| Compound | Symmetry | Theory | Valence-band spin splitting Δv [meV] |
|---|---|---|---|
| C7H4OBr2 | P21/m | ML-r2SCAN+SOC | 0.00 |
| monoclinic K3SbBr6 | P21/c | ML-r2SCAN+SOC | 0.00 |
| orthorhombic strontium yttrium gallium oxide (SrYGa3O7) | Cmm2 | ML-r2SCAN+SOC | 0.04 |
| orthorhombic titanium tungsten oxide (TiW2O6) | Pmn21 | ML-r2SCAN+SOC | 1.85 |
| tetragonal SrBiS2F | P4/nmm | ML-r2SCAN+SOC | 0.00 |
| monoclinic CsLi2(SeH)3 | P21/m | ML-r2SCAN+SOC | 0.00 |
| Ca4Ge4Se9O3 | Cc | ML-r2SCAN+SOC | 1.08 |
| Ba3(NbSe4)(NbO4) | P-1 | ML-r2SCAN+SOC | 0.00 |
| monoclinic AlHF2 | C2/c | ML-r2SCAN+SOC | 0.00 |
| Rb2Li3Br5 | C2/m | ML-r2SCAN+SOC | 0.00 |
| Sr7CaZn8Cl32 | Pn-3m | ML-r2SCAN+SOC | 0.00 |
| U3Tl2MoPtO13 | P-1 | ML-r2SCAN+SOC | 0.00 |
| cubic Sr2CaTeO6 | Fm-3m | ML-r2SCAN+SOC | 0.00 |
| cubic K2NaBF6 | Fm-3m | ML-r2SCAN+SOC | 0.00 |
| rhombohedral Cs2Zn(SeO3)2 | R-3m | ML-r2SCAN+SOC | 0.00 |
| K2CaSnF6 | Pc | ML-r2SCAN+SOC | 0.17 |